Estimates from a network trained on simulations:

- rubidium gold telluride Rb5AuTe4 in I4/mmm: ML-r2SCAN r²SCAN energy gap without spin-orbit interaction 0.90 eV
- sodium yttrium iodide Na3YI6 in P21/c: ML-r2SCAN r²SCAN energy gap without spin-orbit interaction 3.61 eV
- Ca2SnSe3 in Immm: ML-r2SCAN r²SCAN energy gap without spin-orbit interaction 1.44 eV
- Pd8 Po7 Rb8 Sb1 in Pmma: ML-r2SCAN r²SCAN energy gap without spin-orbit interaction 0.30 eV
- LiAl5Se8 in P-42m: ML-r2SCAN r²SCAN energy gap without spin-orbit interaction 2.40 eV
- calcium aluminum niobium oxide Ca2AlNbO6 in P21/c: ML-r2SCAN r²SCAN energy gap without spin-orbit interaction 4.02 eV
- NASICON-type SrTi4(PO4)6: ML-r2SCAN r²SCAN energy gap without spin-orbit interaction 3.38 eV
- C1 Cs1 F1 O3 Zn1 in P-6m2: ML-r2SCAN r²SCAN energy gap without spin-orbit interaction 4.47 eV
- C14H8Ag2O2 in P21212: ML-r2SCAN r²SCAN energy gap without spin-orbit interaction 2.69 eV
- potassium magnesium zinc fluoride K3Mg2ZnF9 in P-3m1: ML-r2SCAN r²SCAN energy gap without spin-orbit interaction 6.98 eV
- mercury rubidium bromide HgRb2Br4 in Pbam: ML-r2SCAN r²SCAN energy gap without spin-orbit interaction 2.31 eV
- Zr-Ni-Pt-Sn compound Zr2NiPtSn2 in Pm: ML-r2SCAN r²SCAN energy gap without spin-orbit interaction 0.53 eV
- francium lithium thorium selenide Fr2Li2ThSe4 in C2/m: ML-r2SCAN r²SCAN energy gap without spin-orbit interaction 2.53 eV
- mercury plutonium chloride HgPuCl6 in P-31c: ML-r2SCAN r²SCAN energy gap without spin-orbit interaction 1.25 eV
- C8H11N3O6Se in I213: ML-r2SCAN r²SCAN energy gap without spin-orbit interaction 3.57 eV
- CsHICl in Pm: ML-r2SCAN r²SCAN energy gap without spin-orbit interaction 4.58 eV
- C1 O3 Rb1 Tl1 in C2/m: ML-r2SCAN r²SCAN energy gap without spin-orbit interaction 3.39 eV
- calcium silver indium oxide Ca2AgInO4 in P4/mmm: ML-r2SCAN r²SCAN energy gap without spin-orbit interaction 1.09 eV
- As1 Ca3 I3 in I4132: ML-r2SCAN r²SCAN energy gap without spin-orbit interaction 2.32 eV
- Br4 K6 O1 in R-3c: ML-r2SCAN r²SCAN energy gap without spin-orbit interaction 2.35 eV
- magnesium indium tin arsenide MgIn2SnAs4 in I-42m: ML-r2SCAN r²SCAN energy gap without spin-orbit interaction 0.64 eV
- rubidium potassium palladium chloride Rb2K2PdCl6 in C2/m: ML-r2SCAN r²SCAN energy gap without spin-orbit interaction 1.96 eV
- F6 Li1 Pd1 Rh1 in P1: ML-r2SCAN r²SCAN energy gap without spin-orbit interaction 1.26 eV
- Sr2MgSb2 in Cmc21: ML-r2SCAN r²SCAN energy gap without spin-orbit interaction 1.17 eV
- F1 Li1 O4 P1 Y1 in C2/m: ML-r2SCAN r²SCAN energy gap without spin-orbit interaction 6.69 eV
- H15 Li15 N1 O2 in P-1: ML-r2SCAN r²SCAN energy gap without spin-orbit interaction 2.61 eV
- Ac2 Mg1 N4 Si1 in Pnma: ML-r2SCAN r²SCAN energy gap without spin-orbit interaction 1.62 eV
- Ba2 O6 Sr1 Te1 in R-3: ML-r2SCAN r²SCAN energy gap without spin-orbit interaction 4.35 eV
- NaCuPO4 in P21/c: ML-r2SCAN r²SCAN energy gap without spin-orbit interaction 1.58 eV
- Co7 Fr4 K23 O16 Se3 in P21/m: ML-r2SCAN r²SCAN energy gap without spin-orbit interaction 1.18 eV
- KHf2(VO4)3 in R-3c: ML-r2SCAN r²SCAN energy gap without spin-orbit interaction 3.52 eV
- Fr2RbCoF6 in Fm-3m: ML-r2SCAN r²SCAN energy gap without spin-orbit interaction 2.07 eV